monoclinic TiCo2Se2 (C2/m) was studied in ML-r²SCAN+rVV10 (remark: without LO-TO splitting), where its ω_max(Γ) equals 320 cm⁻¹.

Within ML-r²SCAN+rVV10, monoclinic C7H8ClNO3S (Cc) is found to have an average electron effective mass of 6 m₀.